Machine-learned estimates follow: all values approximate what the named method would give, and none is a calculation or measurement. Some random noise has been added.

Estimated DFT (r2SCAN) puts the solute segregation energy (energy with the dopant at its preferred interface site less that with it in the semiconductor) for the O_i defect at the boundary between Ge(100) and a film of Pt$_{3}$Si (cementite type) (remark: an idealized interface) at -1.4 eV.
Evaluating the dopant segregation energy for the As_Ge substitutional defect at the junction of VB (relaxed from COD 2107291) and Ge(100) (remark: an idealized interface) with estimated DFT (r2SCAN) gives about -1.3 eV.
Using estimated DFT (r2SCAN), we find that the energy of segregation (dopant at the optimal interface site minus dopant in the semiconductor) for a single Mn interstitial at the interface between LaSe (relaxed from COD 1539378) and SiGe(100) (remark: an idealized interface) is -1.18 eV.
Question: For a substitutional Sn atom at an interface site in the Nb$_{3}$Ge (A15)/SiGe(110) stack (remark: an idealized interface), what is the segregation energy (best interface site versus semiconductor bulk, negative values favour pile-up) in estimated DFT (r2SCAN)? Answer: -0.29 eV.
If estimated DFT (r2SCAN) is used for the W interstitial at the a-Ga$_{2}$O$_{3}$/Si(100) interface (remark: an idealized interface; a learned potential made the glass), the resulting segregation energy (best interface site versus semiconductor bulk, negative values favour pile-up) is -0.03 eV.
In the case of substitutional P at the Yb$_{3}$Si$_{5}$/SiGe(100) interface (remark: an idealized interface), the solute segregation energy (energy with the dopant at its preferred interface site less that with it in the semiconductor) from estimated DFT (r2SCAN) is -1.6 eV.
Here the solute segregation energy (energy with the dopant at its preferred interface site less that with it in the semiconductor) for an interface between RhGa and Si(100) containing an extra Pt atom between lattice sites (remark: an idealized interface) is given by estimated DFT (r2SCAN) as -2.7 eV.
Based on estimated DFT (r2SCAN), the interfacial dopant segregation energy for substitutional Te at the interface of SiGe(100) with an overlayer of a-SiO$_{1.22}$N$_{0.52}$ (remark: an idealized interface; a learned potential made the glass) is estimated at -1.32 eV.
For the segregation energy per dopant atom of C at an interstitial site at the junction of Ni and Si(100) (remark: an idealized interface), estimated DFT (r2SCAN) yields about -2.9 eV.
Here the bulk-to-interface segregation energy for the Na_i defect at the boundary between Si(100) and a film of ScPd$_{3}$ (relaxed from COD 1523568) (remark: an idealized interface) is given by estimated DFT (r2SCAN) as about -0.7 eV.
[estimated DFT (r2SCAN)] The segregation energy (final minus initial energy as the dopant leaves the semiconductor interior for the best interface site) for Te at a site normally held by Si at the SiGe(110) face beneath a layer of Nb$_{3}$Rh (remark: an idealized interface) is about -2.51 eV.
The segregation energy (negative when the best interface site is more stable than a site inside the semiconductor) obtained with estimated DFT (r2SCAN) for substitutional Be on the Si site at the interface that Si(100) forms with BaGe (remark: an idealized interface) is -1.6 eV.
The value we adopt for the estimated DFT (r2SCAN) energy of segregation (dopant at the optimal interface site minus dopant in the semiconductor) of a single Nb interstitial in the interfacial region of Eu/SiGe(100) (remark: an idealized interface) is about -2.3 eV.
The table lists the estimated DFT (r2SCAN) best-site segregation energy for substitutional Sn on the Ge site at the boundary between Ge(100) and a film of Y$_{3}$Si$_{5}$ (AlB2 type with ordered vacancies) (remark: an idealized interface) as -0.18 eV.
For reference, the estimated DFT (r2SCAN) best-site segregation energy (interface minus semiconductor interior) for one Ti atom in an interstitial position at the interface of Pt on Ge(110) (remark: an idealized interface) is -3.3 eV.
For an interface between IrSn$_{2}$ and Si(110) containing interstitial Nb (remark: an idealized interface), the estimated DFT (r2SCAN) interface segregation energy (referenced to the dopant inside the semiconductor, negative if the best interface site attracts it) is -1.8 eV.
The predicted segregation energy (energy change on moving the dopant from inside the semiconductor to its most stable interface site) for an interface between Ir (fcc) and Si(111) containing an extra O atom between lattice sites (remark: an idealized interface), using estimated DFT (r2SCAN), is about -0.2 eV.
